crystal  symmetry  functional  reflectance (633 nm) [%]
DyCo2SiB  Cmcm  ML-r²SCAN  50.0
Y5As4Sc  #71  ML-r2SCAN+rVV10  29.8
PtZnAs  F-43m  ML-r²SCAN  45.3
Hf2BiSe  #63  ML-r²SCAN  48.0
Ca3Pt2N3  #63  ML-r²SCAN  33.4
MnNi4In  F-43m  ML-r²SCAN  63.9
Y3Zr2Au4  #164  ML-r2SCAN+rVV10  56.6
Mg3W5P4  #148  ML-r²SCAN  47.7
CoZn13  #12  ML-r²SCAN  67.2
Sr5Pt2In5  #12  ML-r²SCAN  60.3
Pd5RhAl2  #139  ML-r²SCAN  61.9
Y2Ni3AuSi4  P-4m2  ML-r²SCAN  45.4
Mn3Zn2Ga2  #12  ML-r²SCAN  55.4
VNiZn  P4mm  ML-r²SCAN  57.0
Nb5Ru6Al  Immm  ML-r²SCAN  56.7
Ba2Pt9Si16  Immm  ML-r²SCAN  47.5
IrCu3  #193  ML-r²SCAN  65.8
Cu5Sn2  #63  ML-r²SCAN  75.2
BaLuTl2Ru2  #1  ML-r²SCAN  53.3
Al5Sb3As6Ir3Rh10  I-4m2  ML-r²SCAN  51.1
ZnPtAuSi2  #129  ML-r²SCAN  56.4
Y4Sc5Zn6Pd15  #65  ML-r²SCAN  56.4
YPt2Ga3  #12  ML-r²SCAN  61.5
Sc4SbAsSe2  #10  ML-r²SCAN  31.4
KCu2PoSe3  #123  ML-r2SCAN+rVV10  27.1
SrYIn  #62  ML-r²SCAN  54.3
Ti6Al5B6W6  Immm  ML-r²SCAN  51.8
LaScCo  #129  ML-r²SCAN  52.6
Ca2ZnGa7  #47  ML-r²SCAN  59.3
LaCaNbIr  #38  ML-r²SCAN  52.9
Ti3CrCuAs4  #194  ML-r²SCAN  49.4
Zr3Pt4Ge2Si2  P4/m  ML-r²SCAN  51.1